Predictions of a model fitted to DFT for real and hypothetical materials.

Au(100) [Fm-3m]/AgLaOS(001) [P4/nmm] contact by ML-r2SCAN+rVV10 with HSE06 band edges (remark: this method failed a lab check) -> n-type barrier height 1.86 eV
CaYGaSiTe2 [R-3m, #166] by ML-r2SCAN+rVV10 -> estimated Eg 0.00 eV
CoMnO2 [I-42d] by ML-r2SCAN+U+rVV10 -> estimated Eg 1.08 eV
Ag4CdGe2S7 [Cc, #9], Cu(i) by an ML model of the study of a defect (r2SCAN, against HSE06's band edges) (remark: further charges may be stable) -> E_form (mid-gap Fermi level, growth conditions favoring the defect) 0.74 eV